Machine-learning estimates, not calculations

surrogate r2SCAN+rVV10 run on KLaTe2(0001)/Ag2BaSnS4(010) finished: work of separation = 0.31 J/m2
surrogate r2SCAN+rVV10 run on Ti2AlN(0001)/CoO(100) (remark: this method failed a lab check: work of separation) finished: work of separation = 1.86 J/m2
surrogate r2SCAN+rVV10 run on BaAg5(10-10)/SrAl4O7(100) (remark: this method failed a lab check: work of separation) finished: work of separation = 0.98 J/m2
surrogate r2SCAN+rVV10 run on NbRh3(100)/IrGe(011) finished: work of separation = 3.81 J/m2
surrogate r2SCAN+rVV10 run on CuAu3(111)/AlGaN2(100) [wurtzite (11-20)] (remark: this method failed a lab check: work of separation) finished: work of separation = 1.61 J/m2
surrogate r2SCAN+rVV10 run on Pnma K2SO4(100) on Pna21 ZnGeN2(010) finished: work of separation = 0.56 J/m2
surrogate r2SCAN+rVV10 run on MgAu(111)/CuAu3(110) finished: work of separation = 2.71 J/m2
surrogate r2SCAN+rVV10 run on YRh2(100)/Al(100) finished: work of separation = 3.86 J/m2
surrogate r2SCAN+rVV10 run on P6/mmm YCu5(0001) on P4/mbm Ta3B2(110) finished: work of separation = 3.92 J/m2
surrogate r2SCAN+rVV10 run on WB(001)/Nb3S4(10-10) finished: work of separation = 2.12 J/m2
surrogate r2SCAN+rVV10 run on R-3 La4Ti3O12(10-14) on Cmcm Ta3N5(110) finished: work of separation = 1.73 J/m2
surrogate r2SCAN+rVV10 run on R3m MoS2(0001) on Fm-3m GeTe(111) finished: work of separation = 0.31 J/m2